interface of In0.375Ga0.625As0.75P0.25 with In0.5Al0.3125Ga0.1875As0.8125P0.1875, (001) orientation, at the in-plane lattice constant of Al0.5Ga0.5As; ML-HSE06 with spin–orbit coupling (remark: this method failed a lab check); conduction band discontinuity ΔE_c (positive if higher in the second layer) 0.2 eV
CeYbSi2O7 (Fmm2); ML-r²SCAN; formation energy -3.4 eV atom⁻¹
MgSiTeO5 (P212121); ML-r2SCAN+rVV10; formation energy -2.3 eV atom⁻¹
Ca2Al4Si5O18 (Cccm); ML-HSE06; estimated band gap E_g 6.7 eV
78.2ZrO2·11.7Ta2O5·10.1PbO glass; ML-r2SCAN with HSE06's shift (remark: a learned potential made the glass; this method failed a lab check); estimated Tauc gap 4.6 eV
BaSrSiSe4 (P21/m), S_{Se}; ML-HSE06 (remark: further charges may be stable); trap level E_t − E_v (+/0) 0.1 eV
tetragonal ZrO2(001)/MgTe(10-10); ML-r2SCAN+rVV10 (remark: this method failed a lab check); work of separation 0.7 J m⁻²
Td-WTe2–1L HfS2 interface; ML-r2SCAN+rVV10 with HSE06 band edges (remark: this method failed a lab check); Φ_Bn 0.2 eV
Mn28Ni (I-43m); ML-r²SCAN; bulk elastic modulus 72 GPa
ThNI bilayer; ML-r2SCAN+rVV10 (remark: this method failed a lab check); work of separation 0.28 J m⁻²
LiAl2VN4 (Pmn21); ML-r²SCAN; shear modulus of elasticity 87 GPa
ZrCoIrGa (I-4m2); ML-r²SCAN; formation energy -0.6 eV atom⁻¹
ZrMn2FeP3Au2 (P21/m), Va_{Fe} migration, path: the easiest; ML-r2SCAN on a learned potential's paths; migration energy barrier 1.8 eV
KAlSe2 (R-3m), (10-14) surface; ML-r2SCAN+rVV10; ionization energy 4.8 eV
Pm-3m LaB6(111) on Fm-3m GeTe(110); ML-r2SCAN+rVV10 (remark: this method failed a lab check); work of separation 0.7 J m⁻²
Sr2Ca2Ga6MoO16 (P21/c); ML-r²SCAN; shear modulus of elasticity 39 GPa